compound	symmetry	system	theory	result
HgMgTe2	R3m	-	ML-r2SCAN+rVV10	elastic constant (C33) 71 GPa
Ca2Mn5	C2/c	-	ML-DFT-r2SCAN	spin polarisation of current 17 %
Mn<sub>3</sub>Te<sub>3</sub>V	P6<sub>3</sub>/m	calculated at 300 K	ML-r2SCAN+rVV10	lattice thermal conductivity (c) 3.1 W/(m K)
Cs<sub>6</sub>Ge<sub>3</sub>Na<sub>6</sub>S<sub>8</sub>Se<sub>4</sub>	P-1	-	ML-r2SCAN+rVV10	distance to the next conduction band 0.2 eV
BaPo	I-4	-	ML-r2SCAN+rVV10 and r2SCAN	electron polaron mass 0.6 m_e
PZnZr<sub>4</sub>	P4/mcc	-	ML-DFT-r2SCAN	universal anisotropy index 0.4
Ni<sub>2</sub>O<sub>4</sub>Sn	I4<sub>1</sub>/amd	calculated at 300 K	ML-r2SCAN+U	heat capacity weighted anharmonic linewidth percent of frequency 1.1
Cr<sub>3</sub>Pd<sub>4</sub>	Immm	-	ML-DFT-r2SCAN	width of hyperbolic range 0.00 eV